Estimates, from a fitted model

# ML-estimated volume per atom [Å³]
NaGdI4O12 is 15.4
SrFeAsF0.75O0.25 (space group P4/nmm) is 18.0
SrIr2P2 is 18.6
Li5NFO is 9.1
B3BrH7MgO4Zr4 is 11.8
PtCo5 is 11.8
SmZnPd is 20
Ca3Fe2Te6O18 is 14.7
tetragonal CoSbF6 (space group P4_2/m) is 14.3
H3SbPb is 18.0
Dy3MnGe2B is 19.6
CsAlH4 is 19.8
SrIr is 27
KMgH4F3O2 (space group P-1) is 10.3
RbNa2Ga2Lu3O9 is 14.0
Mn5SnGe5 is 15.1
K2OsBr4O2 is 27
Ba3Sr4Eu3O9F5 is 17.0
PdLiSi is 14.2
rhombohedral CsYOs3O8 (space group R-3) is 13.4
As2GaK5O13Sn4 is 17.2
LuHg0.99Cd0.01 is 23
Nd4SnSe4O4 is 20
MnH6C7S3I (space group P-1) is 15.4
Li2CoSe2O is 16.2
NaKNiAsO4F is 13.6
RbCrGe2O6 is 13.6
CeN6 is 14.5
BaMn7O12 is 10.6
Li8Sn3 is 18.2
NaFe2Al3O8 is 10.6
Cu3MgNb2O9 is 11.5